{"formula": "LaRb3CsH2O2", "sg": "P-3m1", "xc": "ML-r²SCAN", "estimated band gap [eV]": 0.00}
{"formula": "Ba16O15F", "sg": "Im-3m", "xc": "ML-r2SCAN0", "estimated band gap [eV]": 0.04}
{"formula": "Nb2Zr", "sg": "P6_3/mmc", "xc": "ML-r²SCAN", "estimated band gap [eV]": 0.00}
{"formula": "Pu2NpCs2Se6", "sg": "C2/m", "xc": "ML-r2SCAN+rVV10", "estimated band gap [eV]": 0.43}
{"formula": "OsYCa2O6", "sg": "P2_1/c", "xc": "ML-r²SCAN", "estimated band gap [eV]": 1.06}
{"formula": "In5Hf7C4", "sg": "C222_1", "xc": "ML-r²SCAN", "estimated band gap [eV]": 0.00}
{"formula": "RuNi2CoS", "sg": "P4/mmm", "xc": "ML-r²SCAN", "estimated band gap [eV]": 0.00}
{"formula": "PdSr8Ni23O32", "sg": "P4/mmm", "xc": "ML-r2SCAN0", "estimated band gap [eV]": 3.35}